Estimates for ideal, clean interfaces

Crystal, Theory, Interfacial work of separation [J/m²]
Au (111)/TmTl (111) junction, surrogate r²SCAN+rVV10, 2.6
hexagonal Co (0001)/MoP (0001) junction, surrogate r²SCAN+rVV10, 4.87
Ni2Si (101)/Cu3Sn (001) junction, surrogate r²SCAN+rVV10, 2.7
Pnma PdGe(011) on Pm-3m PdCu3(100), surrogate r²SCAN+rVV10, 2.65